ML-r²SCAN+rVV10 gives the potassium yttrium beryllium selenide KYBeSe3 in Cmcm a hole mass of 0.68 m_e.
ML-r²SCAN+rVV10 gives CdSeS3 in P2_1/m a hole mass of 1.00 m_e.
ML-r²SCAN+rVV10 gives the strontium aluminum arsenide Sr5Al2As6 in Pbam a hole mass of 0.57 m_e.
ML-r²SCAN gives Cd3TeO4I2 in Amm2 a hole mass of 1.31 m_e.
ML-r²SCAN+U gives CoNbF6 in I4/m a hole mass of 16.1 m_e.
ML-r²SCAN+rVV10 predicts that KCs2SbCl6 in Pbcn has a hole mass of 5.4 m_e.
ML-r²SCAN predicts that MgSO3 in P21/c has a hole mass of 5.6 m_e.
ML-r²SCAN predicts that the francium lithium fluoride Fr2LiF3 in I4/mmm has a hole mass of 3.18 m_e.
ML-r²SCAN predicts that Ca2RuH5 in I4mm has a hole mass of 2.95 m_e.
ML-r²SCAN gives the yttrium gadolinium oxide Y11Gd5O28 in Pm a hole mass of 4.0 m_e.
ML-r²SCAN gives the yttrium zinc molybdenum oxide YZn2MoO6 in C2/m a hole mass of 6.6 m_e.
ML-r²SCAN gives LiCuZn4Al2O8 in P21 a hole mass of 9.0 m_e.
ML-r²SCAN+rVV10 predicts that Te7H11O15S2Sc3 in P-1 has a hole mass of 4.6 m_e.
ML-r²SCAN+rVV10 gives NH4MgBr3 in P1 a hole mass of 2.87 m_e.
ML-r²SCAN+rVV10 gives the actinium aluminum telluride AcAl3Te6 in P4/ncc a hole mass of 0.80 m_e.
ML-r²SCAN predicts that the potassium zinc rhenium oxide K2ZnRe2O6 in C2/m has a hole mass of 2.58 m_e.
ML-r²SCAN gives the sodium hafnium sulfide Na2HfS3 in C2/c a hole mass of 0.95 m_e.
ML-r²SCAN+rVV10 gives InZnBrCl2 in P2_1/m a hole mass of 1.64 m_e.
ML-r²SCAN+rVV10 predicts that C7Tl12N4O5 in P2_1 has a hole mass of 1.25 m_e.
ML-r²SCAN predicts that KNaAu2O4 in C2/m has a hole mass of 2.38 m_e.
ML-r²SCAN+rVV10 gives TcTl2I2F4 in C2/m a hole mass of 2.48 m_e.
ML-r²SCAN predicts that Na2Ca6Ta2O17P2 in P-1 has a hole mass of 15.9 m_e.
ML-r²SCAN+rVV10 predicts that Ba4TeS3 in C2/c has a hole mass of 0.91 m_e.
ML-r²SCAN+rVV10, without spin-orbit coupling, averaged at 300 K, over all directions gives the silver magnesium aluminum sulfide AgMg2AlS4 in Pmn2_1 a mean hole mass of 2.62 mₑ.
ML-r²SCAN predicts that the rubidium holmium oxide RbHoO2 in R-3m has a hole mass of 2.11 m_e.
ML-r²SCAN+rVV10 predicts that the zinc hafnium tin nitride Zn2HfSnN4 in I-4 has a hole mass of 1.48 m_e.
ML-r²SCAN gives SnSc2La2GeS10 in R-3m a hole mass of 1.19 m_e.
ML-r²SCAN+U predicts that BiCrSe3O9 in P2_12_12_1 has a hole mass of 12.0 m_e.
ML-r²SCAN+rVV10 gives the strontium silver zirconium chloride SrAg2ZrCl8 in P2 a hole mass of 2.84 m_e.
ML-HSE06 with spin-orbit coupling where it matters, averaged at 300 K, over all directions predicts that La2Cu2Se3S in P21 has a mean hole mass in HSE06 of 0.71 mₑ.
ML-r²SCAN+rVV10 predicts that BaSn2P2 in R-3m has a hole mass of 0.240 m_e.
ML-r²SCAN+U predicts that Ni3FeP8O24 in Imm2 has a hole mass of 40 m_e.